These calculated values have been blurred a little, so none is exact

At the approximate HSE06 level, the O_S–V_S complex in the 0 charge state in ZnS (zinc-blende) shows a migration enthalpy (in all three dimensions) of 3.02 eV.

At the approximate HSE06 level, the Hf_In substitutional defect paired with the Ga vacancy at nearest-neighbour distance in InGaZnO4 (P2/m) (an ordered alloy) (remark: Hf_In–v_Ga can rearrange into a lower defect; v_Ga(-2) can rearrange into a lower defect; v_Ga can rearrange into a lower defect) shows a fixed-charge binding energy for Hf_In(+1) + v_Ga(-2) → Hf_In–v_Ga(-1) of 0.94 eV.

According to approximate HSE06, Sc at a site normally held by Si in the first coordination shell of Be on the Si sublattice in 4H-SiC (P63mc) (remark: Be_Si–Sc_Si can rearrange into a lower defect) has a binding energy of the pair in charge state 0 of 0.87 eV.

At the approximate r2SCAN level, Na_i carrying total charge +1 in ZnTe (F-43m) (zinc-blende) shows a long-range migration barrier (in all three dimensions) of 0.61 eV.

At the approximate r2SCAN level, La-site Be with an adjacent La vacancy, q = -4 in La2O3 (P-3m1) (hexagonal) (remark: The guest and the vacancy have formal charges of one sign, so they may repel, and be kept together only by the definition) shows a kinetic barrier to long-range diffusion (within the (0 0 1) plane) of 1.34 eV.

At the approximate HSE06 level, the Zn_Si-Co_i complex in diamond cubic Si (Fd-3m) shows a 0/-1 level relative to the VBM of 0.04 eV.

At the approximate HSE06 level, tungsten on the hafnium site in HfO2 (Pca21) shows a position of the -1/-3 level above the VBM of 4.99 eV.

At the approximate HSE06 level, Hf at an Al site next to substitutional Hf on the Al sublattice in α-Al2O3 shows a pair binding energy (Hf_Al(-1) + Hf_Al(-1) → Hf_Al–Hf_Al(-2)) of 2.21 eV.

At the approximate r2SCAN level, Be interstitial with charge +2 in HfZrO4 (ordered ferroelectric) shows a migration barrier (along [1 0 0]) of 0.36 eV.

At the approximate HSE06 level, the F interstitial directly beside the In_Ge substitutional defect in germanium shows a binding energy (positive if they attract) (between neutral defects) of 1.13 eV.

According to approximate HSE06, an O_i interstitial in bixbyite In2O3 has a thermodynamic +1/0 level above the valence band of 0.39 eV.

At the approximate HSE06 level, Al on Si's site next to O on N's site in sinoite (Si2N2O) shows a neutral-state association energy of 5.49 eV.